| formula | symmetry | system | theory | remark | transition level above valence band (0/-1) [eV] |
|---|---|---|---|---|---|
| orthorhombic SrBiO₂Br | Cmcm | Pb_Bi | ML-DD-RSH-CAM | further charges may be stable | 1.69 |
| NASICON-type RbSn₂(PO₄)₃ | - | Zn_Sn | ML-r2SCAN with HSE06 band edges | further charges may be stable | 1.67 |